{"formula": "Sc6AgS4", "sg": "Cmcm", "xc": "ML-DFT-r2SCAN", "shear modulus [GPa]": 46.0}
{"formula": "largely disordered Zr3Tc–HfO2 interface, with 4.5 interfacial O atoms per nm²", "xc": "ML-DFT-r2SCAN", "remark": "a learned potential made the glass; this method failed a lab check", "effective work function [eV]": 3.55}